Machine-learning estimates, not calculations

According to surrogate HSE06, the C_O-In_Hf pair in polar orthorhombic HfO2 (Pca21) (remark: shallow levels aren't counted) has a thermodynamic charge transition level (+1/0) from the valence band of 3.24 eV.
At the estimated HSE06 level, a complex of the Sb_Ge substitutional defect and one Cu atom in an interstitial position at nearest-neighbour separation in rutile GeO2 (P42/mnm) (remark: shallow levels aren't counted) shows a transition level for +1/0 relative to the VBM of 3.63 eV.
According to ML-predicted HSE06, one Ge atom in place of a host Ga atom and the Sr_Ga substitutional defect on neighbouring sites in wurtzite GaN (remark: shallow levels aren't counted) has a +1/0 level, VBM-referenced of 0.36 eV.
At the estimated HSE06 level, the Fe_i-Na_i pair in silicon (remark: shallow levels aren't counted) shows a transition level above valence band (+2/+1) of 0.33 eV.
At the ML-estimated HSE06 level, boron substituting for indium paired with a tellurium atom occupying an oxygen site in bixbyite In2O3 (Ia-3) (remark: shallow levels aren't counted) shows a +6/+4 charge-state transition energy above the VBM of 0.62 eV.
According to ML-HSE06, a complex of a B_La substitution and Mn on the La site in hexagonal La2O3 (P-3m1) (remark: shallow levels aren't counted) has a transition level above valence band (0/-1) of 2.62 eV.
According to ML-estimated HSE06, the first-neighbour pair formed by substitutional W on the Al site and one Be atom in place of a host Al atom in α-Al2O3 (R-3c) (remark: shallow levels aren't counted) has a (0/-1) level measured from the valence band maximum of 5.7 eV.
According to ML-estimated HSE06, niobium in place of one zinc atom next to a titanium atom occupying a zinc site in B4 ZnO (remark: shallow levels aren't counted) has a transition level above valence band (+3/+2) of 1.81 eV.
At the ML-estimated HSE06 level, the Be_Si-Sc_Si complex in β-Si3N4 (remark: shallow levels aren't counted) shows a transition level above valence band (-2/-3) of 2.56 eV.
At the ML-HSE06 level, a nearest-neighbor pair of Se in place of one S atom and a P atom occupying a Mo site in bulk 2H-MoS2 (remark: shallow levels aren't counted) shows a (0/-1) level measured from the valence band maximum of 0.23 eV.
At the ML-HSE06 level, a complex of Si in place of one Zn atom and a V_Zn vacancy in InGaZnO4 (P2/m) (an ordered alloy) (remark: shallow levels aren't counted) shows a thermodynamic +2/+1 level above the valence band of 0.59 eV.
At the ML-predicted HSE06 level, Si on the S site paired with a Cu_i interstitial in bulk 2H-WS2 (remark: shallow levels aren't counted) shows a transition level above valence band (+1/0) of 0.1 eV.
According to surrogate HSE06, one S atom in place of a host O atom with substitutional Ta on the Zr site as its nearest neighbour in m-ZrO2 (remark: shallow levels aren't counted) has a +1/0 ionization level above the VBM of 4.38 eV.
At the ML-predicted HSE06 level, a Ni interstitial beside Ti substituting for Ga in β-Ga2O3 (remark: shallow levels aren't counted) shows a +2/+1 charge-state transition energy above the VBM of 2.74 eV.
According to ML-HSE06, the Cu_Zr-Ge_Zr complex in HfZrO4 (Pc) (an ordered alloy) (remark: shallow levels aren't counted) has a -3/-5 thermodynamic level (from VBM) of 4.56 eV.
At the ML-estimated HSE06 level, the Ag_In-N_P pair in zinc-blende InP (F-43m) (remark: shallow levels aren't counted) shows a thermodynamic 0/-1 level above the valence band of 0.24 eV.
According to estimated HSE06, a complex of O replacing a Si atom and a missing O atom in α-quartz SiO2 (remark: shallow levels aren't counted) has a transition level above valence band (+2/+1) of 2.13 eV.
According to ML-estimated HSE06, the As-on-O substitution next to one Mg atom in place of a host Si atom in zircon, ZrSiO4 (remark: shallow levels aren't counted) has a 0/-1 charge-state transition energy above the VBM of 2.96 eV.
At the ML-HSE06 level, B on the N sublattice in the first coordination shell of the Ge_B substitutional defect in bulk hexagonal BN (remark: shallow levels aren't counted) shows a 0/-1 ionization level above the VBM of 3.13 eV.
At the ML-predicted HSE06 level, the Be_Ti-Na_Ti pair in rutile (TiO2) (remark: shallow levels aren't counted) shows a transition level above valence band (-3/-5) of 1.2 eV.
According to ML-estimated HSE06, the In_Si-Pd_C pair in 4H-SiC (remark: shallow levels aren't counted) has a E(0/-1) − E_VBM of 1.97 eV.
At the estimated HSE06 level, a complex of a single Si atom replacing Ga and the Ti_Ga substitutional defect at nearest-neighbour separation in zinc-blende GaAs (F-43m) (remark: shallow levels aren't counted) shows a +2/+1 ionization level above the VBM of 0.39 eV.
According to ML-estimated HSE06, silicon substituting for aluminum next to interstitial carbon in wurtzite AlN (remark: shallow levels aren't counted) has a E(0/-1) − E_VBM of 3.32 eV.
According to ML-estimated HSE06, the Cu_Y-Li_Y complex in C-type Y2O3 (remark: shallow levels aren't counted) has a location of ε(-2/-3) above the valence band edge of 2.24 eV.